- SnO monolayer/W (110): ML-r²SCAN+rVV10 with HSE06 band edges (remark: this method failed a lab check) electron Schottky barrier 1.7 eV
- monolayer GeS on Au(110): ML-r²SCAN+rVV10 with HSE06 band edges (remark: this method failed a lab check) electron Schottky barrier 1.0 eV
- MoSe₂ monolayer/Ir (111): ML-r²SCAN+rVV10 with HSE06 band edges (remark: this method failed a lab check) electron Schottky barrier 0.9 eV
- SnO monolayer/Mg (0001): ML-r²SCAN+rVV10 with HSE06 band edges (remark: this method failed a lab check) electron Schottky barrier 1.5 eV